Estimates for ideal, clean interfaces

| Formula | Functional | Remark | Result |
|---|---|---|---|
| hexagonal MoTe$_2$(0001)/monoclinic SrBiO$_3$(011) | ML-predicted r2SCAN+rVV10 | - | interface separation energy 0.3 J/m² |
| hexagonal NbAu$_2$(10$\bar{1}$0)/hexagonal YSi$_2$(10$\bar{1}$0) | ML-predicted r2SCAN+rVV10 | - | interface separation energy 3.8 J/m² |
| P42/mnm TiO2(100) on Cmce LaOS(201) | ML-predicted r2SCAN+rVV10 | - | interface separation energy 1 J/m² |
| TaN(10$\bar{1}$1) [P$\bar{6}$m2]/cubic YIr$_2$(100) | ML-predicted r2SCAN+rVV10 | - | interface separation energy 3.9 J/m² |
| hexagonal ZrB$_2$(10$\bar{1}$1)/cubic Ir$_3$Ge$_7$(110) | ML-predicted r2SCAN+rVV10 | - | interface separation energy 2.9 J/m² |
| cubic FeRh(111)/trigonal MgCl$_2$(0001) | ML-predicted r2SCAN+rVV10 | this method failed a lab check: work of separation | interface separation energy 0.5 J/m² |
| face-centered cubic Pd(110)/orthorhombic PdF$_4$(110) | ML-predicted r2SCAN+rVV10 | this method failed a lab check: work of separation | interface separation energy 2.1 J/m² |
| tetragonal YSi$_2$(001)/cubic Fe$_4$N(111) | ML-predicted r2SCAN+rVV10 | - | interface separation energy 3.7 J/m² |
| Fm-3m CaF2(111) on P-3m1 CaMg2Sb2(0001) | ML-predicted r2SCAN+rVV10 | - | interface separation energy 0.7 J/m² |
| P21/c MoO2(10-1) on P63/mmc K3As(0001) | ML-predicted r2SCAN+rVV10 | this method failed a lab check: work of separation | interface separation energy 1 J/m² |
| Ba(110) on RuSi(110) (caesium chloride structure) | ML-predicted r2SCAN+rVV10 | this method has passed no lab check, and failed one on pairs that react | work of interfacial separation per unit area 1.9 J/m² |
| orthorhombic CuSe$_2$(101)/cubic PbSe(100) | ML-predicted r2SCAN+rVV10 | this method failed a lab check: work of separation | interface separation energy 0.5 J/m² |
| B2 TmTl(100)/tetragonal Cr$_5$B$_3$(112) | ML-predicted r2SCAN+rVV10 | - | interface separation energy 3.7 J/m² |
| tetragonal Ti$_5$Se$_4$(100)/α-Li$_3$N(10$\bar{1}$0) | ML-predicted r2SCAN+rVV10 | this method failed a lab check: work of separation | interface separation energy 1 J/m² |
| Fm-3m LiI(100) on I-42m Cu2ZnSiTe4(001) | ML-predicted r2SCAN+rVV10 | - | interface separation energy 0.4 J/m² |
| monoclinic TaS$_3$(10$\bar{1}$)/tetragonal MnF$_2$(100) | ML-predicted r2SCAN+rVV10 | this method failed a lab check: work of separation | interface separation energy 0.4 J/m² |
| hexagonal Zr$_5$Al$_3$C(10$\bar{1}$1)/orthorhombic TaNi$_3$(010) | ML-predicted r2SCAN+rVV10 | - | interface separation energy 4.8 J/m² |
| tetragonal WB(001)/tetragonal Hf$_2$Si(001) | ML-predicted r2SCAN+rVV10 | - | interface separation energy 4.7 J/m² |
| orthorhombic ThS$_2$(100)/cubic GaAs(110) | ML-predicted r2SCAN+rVV10 | - | interface separation energy 0.6 J/m² |
| tetragonal Ni$_3$P(110)/tetragonal CdZnTe$_2$(100) [zincblende (110)] | ML-predicted r2SCAN+rVV10 | this method failed a lab check: work of separation | interface separation energy 1 J/m² |
| P63/mmc La(0001) on Pm-3m HoMg(100) | ML-predicted r2SCAN+rVV10 | - | interface separation energy 1.8 J/m² |
| tetragonal Co$_2$B(101)/orthorhombic Ni$_3$B(001) | ML-predicted r2SCAN+rVV10 | - | interface separation energy 5.3 J/m² |
| Pnma PdGe(011) on Cmc21 BaZnF4(110) | ML-predicted r2SCAN+rVV10 | this method failed a lab check: work of separation | interface separation energy 0.6 J/m² |
| Tl(0001) on Zr-ended SrZrO3(101) (orthorhombic perovskite structure) | ML-predicted r2SCAN+rVV10 | this method failed a lab check: a work of adhesion's change between two substrates | work of interfacial separation per unit area 0.6 J/m² |
| film of TiN(001) on V-terminated 211 MAX-structured V$_2$AlC(0001) | ML-predicted r2SCAN+rVV10 | this method has passed no lab check, and failed one on pairs that react | work of interfacial separation per unit area 3.1 J/m² |
| orthorhombic Ba$_3$P$_4$(010)/C54 RuAl$_2$(001) | ML-predicted r2SCAN+rVV10 | - | interface separation energy 1.2 J/m² |
| cubic MgAg(110)/monoclinic MoO$_2$(10$\bar{1}$) | ML-predicted r2SCAN+rVV10 | - | interface separation energy 1.9 J/m² |
| oP$_{10}$-CrB$_4$(101)/cubic CeO$_2$(110) | ML-predicted r2SCAN+rVV10 | this method failed a lab check: work of separation | interface separation energy 1.6 J/m² |
| Fm-3m Au(100) on Fd-3m ZrW2(110) | ML-predicted r2SCAN+rVV10 | - | interface separation energy 4.3 J/m² |
| body-centered cubic K(110)/tetragonal Ba$_3$SiO$_5$(112) | ML-predicted r2SCAN+rVV10 | this method failed a lab check: work of separation | interface separation energy 0.5 J/m² |
| cubic Nb$_3$Ge(110)/cubic HoTe(100) | ML-predicted r2SCAN+rVV10 | - | interface separation energy 2.2 J/m² |
| tetragonal CaHCl(001)/orthorhombic PdSe$_2$(001) | ML-predicted r2SCAN+rVV10 | - | interface separation energy 0.2 J/m² |